BaF$_6$Sn (space group P6$_3$mc) by ML-r2SCAN => hole mass 8.7 m_e
InLa$_7$Nb$_{24}$O$_{72}$ (space group P1), La diffusing interstitially, ion charge: 3, path: the easiest by ML-HSE06 on a learned potential's paths => migration barrier 2.88 eV
RhSi(110)–Ni(111) interface by ML-r2SCAN+rVV10 (remark: this method failed a lab check) => work of separation 3.71 J/m²
Cu$_{11}$Ni$_8$W$_2$ (space group Fd-3m) by ML-r2SCAN => bulk modulus 205 GPa
CoGeMg (space group P4/nmm), (001) surface by ML-RPBE => adsorption energy of C by RPBE 3.57 eV
a-CH (atomic ratio C:H = 80:20, 2.665 g/cc) by ML-r2SCAN+rVV10 (remark: a learned potential made the glass) => formation energy 0.45 eV/atom
Si$_3$Ta$_5$ (space group I4/mcm), neutral vacancy on the Si sublattice, Si-rich limit by ML-r2SCAN => formation energy 2.95 eV
junction between BiInO$_3$ and La$_{0.5}$Y$_{0.5}$Al$_{0.25}$Sc$_{0.75}$O$_3$ on SrSnO$_3$(001) by an ML model of a dielectric-dependent hybrid + SOC (remark: this method failed a lab check) => electron barrier from the first layer into the second 1.94 eV
O$_3$TaTl (space group P-31c), (0001) surface by ML-r2SCAN => ionization energy 5.27 eV
a-Si$_{0.37}$Mg$_{0.3}$La$_{0.23}$Al$_{0.1}$O$_{1.535}$ by an ML model of a learned potential => density 3.74 g/cm³
BaMgNd$_2$O$_5$ (space group P4/mbm) by ML-r2SCAN => formation energy -3.31 eV per atom
a-La$_{0.8}$Al$_{0.2}$O$_{1.5}$/InGaSb$_2$ gate stack by ML-r2SCAN with hybrid band edges (remark: a learned potential made the glass; this method failed a lab check) => electron barrier 3.06 eV
Ca$_4$Ir$_8$P$_7$ (space group P2$_1$/m), (101) surface by ML-r2SCAN => work function 3.86 eV
CuInSb (space group Cm) by ML-r2SCAN+rVV10 (remark: without LO-TO splitting) => highest zone-center phonon 194 cm⁻¹
AlF$_3$(10−10)–Sn(100) interface by ML-r2SCAN+rVV10 with HSE06 band edges => electron barrier 1.94 eV
a-V$_2$O$_5$/ML MoS$_2$ gate stack by ML-r2SCAN with hybrid band edges (remark: a learned potential made the glass; this method failed a lab check) => electron barrier 0.02 eV
As$_2$MgNi$_5$ (space group Immm) by ML-r2SCAN => formation energy -0.25 eV per atom
PdP$_2$O$_6$(210) [Pmna] covered by MgCu$_2$(110) [Fd-3m] by ML-r2SCAN+rVV10 with HSE06 band edges (remark: this method failed a lab check) => electron barrier 2.24 eV
SbMo on amorphous SiO2 by ML-r2SCAN (remark: a learned potential made the glass; this method failed a lab check) => effective work function 4.43 eV
amorphous SiO2/HfO2 with an oxide layer of 50% Sn and 50% Tl by ML-r2SCAN (remark: a learned potential made the glass; this method failed a lab check; the HfO2 is largely crystalline) => threshold shift -0.652 V
K2VRuC6 (space group Fm-3m) by ML-r2SCAN => shear modulus 75 GPa
GaYZr (space group I4/mmm), (110) surface by ML-r2SCAN => surface energy 1.35 J/m²
Ta alloyed with Cd (T = 600 K) by ML-r2SCAN => free energy of segregation to grain boundaries -0.42 eV
NiSi$_2$(110) [Fm-3m]/Hf$_3$Ge$_2$(100) [P4/mbm] by ML-r2SCAN+rVV10 (remark: this method failed a lab check) => work of separation 3.07 J/m²